Surrogate-model predictions for known or invented materials:

At the ML-r2SCAN level, Mo2O (R-3m) shows a cohesive energy E_c of 5.49 eV/atom.

According to ML-r2SCAN+rVV10, Be3Cd5S16Zn8 (P-1) has a cohesive energy E_c of 3.43 eV/atom.

According to ML-r2SCAN, MnNiSe4 (P21/m) has a cohesive energy E_c of 3.40 eV/atom.

At the ML-r2SCAN level, Cu2NiSn (P4/mmm) shows a cohesive energy E_c of 3.92 eV/atom.